ML estimates for known or invented materials:

[ML-r²SCAN+rVV10 with HSE06 band edges] P63/mmc Re(0001) on R-3m KLaTe2(0001) (remark: this method failed a lab check): Ec − EF at the interface = 2.1 eV
[ML-r²SCAN+rVV10] lead niobium selenide PbNb4Se8 [#166]: predicted band gap = 0.0 eV
[ML-r²SCAN and r²SCAN+rVV10] silver gallium aluminum telluride Ag2GaAlTe4 [#82]: low-frequency dielectric constant = 11
[ML-r²SCAN+rVV10] rhombohedral RbDyO2 (10-11)/β-Mg2V2O7 (010) junction (remark: this method failed a lab check): work of separation = 0.8 J/m^2
[ML-GW (G0W0@HSE06)] Hg2MgS2Se [Cmc21]: predicted band gap = 1.9 eV
[ML-r²SCAN+rVV10 on a learned potential's paths] mercuric telluride (HgTe) [#154], vacancy-mediated mercury self-diffusion, ion charge: 2, path: the easiest: activation energy for migration = 0.6 eV
[ML-r²SCAN+rVV10] Rb2HfBrF5 [I4mm]: electron band mass = 0.6 m₀
[ML-r²SCAN] Ge2Sb2Se7 [Pmmn]: r2SCAN-calculated ε_inf = 8
[ML-r²SCAN+rVV10 with HSE06 band edges] cubic RhSi (110) on orthorhombic Ag2BaSnS4 (001) (remark: this method failed a lab check): Ec − EF at the interface = 0.9 eV
[ML-r²SCAN+rVV10] monolayer GaTe on As(0001): unrelaxed work of adhesion = 0.2 J/m^2
[ML-HSE06+SOC] In0.1875Al0.625Ga0.1875As/InP on GaAs(001) (remark: this method failed a lab check): Ec(InP) - Ec(In0.1875Al0.625Ga0.1875As) = -0.5 eV
[ML-r²SCAN] strontium beryllium oxide SrBe15O16 [#143], (12-32) surface: valence band maximum below the vacuum level = 5.8 eV
[ML-r²SCAN] crystalline HfNbC2 on a-HfO2 (remark: a learned potential made the glass; this method failed a lab check): effective work function = 4.0 eV
[ML-r²SCAN+rVV10] amorphous Hf63Ta27Y10 oxide (remark: a learned potential made the glass): energy of formation ΔEf = -3.6 eV/atom
[ML-r²SCAN and HSE06] LiAl2AsS2 [P1]: ε∞ = 5.1
[ML-r²SCAN] amorphous Zn56In28Sn16 oxide (remark: a learned potential made the glass): static dielectric constant ε0 = 15
[ML-r²SCAN+rVV10] InSe (0001) [P6_3/mmc]/orthorhombic SrCaGe (001) junction (remark: this method failed a lab check): work of separation = 0.6 J/m^2
[ML-HSE06] LaSeI [Pmmn]: predicted band gap = 3.4 eV
[ML-r²SCAN] lanthanum ruthenium phosphide La6RuP2 [#189], neutral vacancy on the ruthenium sublattice (V_{Ru}), under ruthenium-rich conditions: defect formation energy = 1.3 eV
[ML-HSE06+SOC] Sn0.09375Si0.90625–MgS heterointerface (substrate: Si0.5Ge0.5(110)) (remark: this method failed a lab check): Ec(MgS) - Ec(Si0.90625Sn0.09375) = 0.7 eV
[ML-r²SCAN+rVV10 with HSE06 band edges] P-3m1 TiS2(0001) on R-3m SrCN2(11-20): Ev(TiS2) - Ev(SrCN2) = 0.0 eV
[ML-HSE06] RbF [Fm-3m], F vacancy (remark: further charges may be stable): (0/+) charge transition level above the VBM = 5.9 eV
[ML-r²SCAN+rVV10 with HSE06 band edges] F-43m SiGe(110) on Pmmm KAuO2(010): Ev(SiGe) - Ev(KAuO2) = 0.7 eV
[ML-r²SCAN with HSE06's shift] In–Se–S glass (11 at.% In, 18 at.% Se and 71 at.% S) (remark: a learned potential made the glass; this method failed a lab check): predicted band gap energy by the Tauc method = 1.8 eV
[ML-HSE06] Ca2Al2Hf2O9 [Pbcn], Hf on Ca's site (remark: further charges may be stable): (0/+) charge transition level above the VBM = 5.7 eV
[ML-r²SCAN] amorphous SiO2/HfO2 with an oxide layer of 75% Mo and 25% Ge (remark: a learned potential made the glass; this method failed a lab check; the HfO2 is largely crystalline): ΔVt = -0.20 V
[ML-r²SCAN+rVV10] amorphous Zn52Se28La11Sn9 oxide (remark: a learned potential made the glass): energy of formation ΔEf = -1.8 eV/atom
[ML-r²SCAN+rVV10] Au (001)–Mg2SiO4 (100) interface (remark: this method failed a lab check): work of separation = 0.9 J/m^2
[ML-r²SCAN] (13-1) intermetallic V5Sn2 surface [#12]: surface energy σ = 1.7 J/m^2
[ML-r²SCAN with HSE06 band edges] C24H32N6O2S4 [#2], vacancy on the hydrogen sublattice (V_{H}) (remark: further charges may be stable): (−/0) charge transition level above the VBM = 2.5 eV
[ML-r²SCAN] strontium platinum nitride SrPtN [#62]: modulus of rigidity (G) = 41 GPa
[ML-r²SCAN with HSE06's shift] amorphous Si86La14 oxynitride with 37% N (remark: a learned potential made the glass; this method failed a lab check): predicted band gap energy by the Tauc method = 5.1 eV